Machine-learning estimates, not calculations

{"formula": "cubic Li2Te(110)/cubic SrSe(100) stack", "xc": "ML-r²SCAN+rVV10", "interface separation energy [J/m^2]": 0.59}
{"formula": "P63/mmc Zr(10-11) on I41md NbP(103)", "xc": "ML-r²SCAN+rVV10", "interface separation energy [J/m^2]": 3.96}
{"formula": "orthorhombic V3B4(001)/rhombohedral KPrS2(10-14) stack", "xc": "ML-r²SCAN+rVV10", "remark": "this method failed a lab check: work of separation", "interface separation energy [J/m^2]": 1.42}
{"formula": "hexagonal K3Bi(10-10)/hexagonal MoS2(0001) stack", "xc": "ML-r²SCAN+rVV10", "interface separation energy [J/m^2]": 0.35}
{"formula": "NiAl(110) on TaSi2(11−21)", "xc": "ML-r²SCAN+rVV10", "remark": "this method has passed no lab check, and failed one on pairs that react", "work of interfacial separation per unit area [J/m^2]": 3.07}
{"formula": "P4/nmm BaZrN2(001) on Fm-3m AgBr(100)", "xc": "ML-r²SCAN+rVV10", "interface separation energy [J/m^2]": 1}
{"formula": "hexagonal Zn(0001)/orthorhombic Mo2C(101) stack", "xc": "ML-r²SCAN+rVV10", "interface separation energy [J/m^2]": 2.91}
{"formula": "monoclinic MnPS3(001)/trigonal Mg3Nb6O11(0001) stack", "xc": "ML-r²SCAN+rVV10", "interface separation energy [J/m^2]": 0.83}
{"formula": "cubic LiBr(100)/monoclinic PaOBr3(10-1) stack", "xc": "ML-r²SCAN+rVV10", "interface separation energy [J/m^2]": 0.17}
{"formula": "tetragonal NbIr(101)/rhombohedral LaCuO2(01-12) stack", "xc": "ML-r²SCAN+rVV10", "remark": "this method failed a lab check: work of separation", "interface separation energy [J/m^2]": 1.86}
{"formula": "tetragonal AgAlS2(101)/orthorhombic FeSe2(101) stack", "xc": "ML-r²SCAN+rVV10", "interface separation energy [J/m^2]": 0.46}
{"formula": "Pnma Cr3C(011) on Pnma Ir2Si(001)", "xc": "ML-r²SCAN+rVV10", "interface separation energy [J/m^2]": 5.02}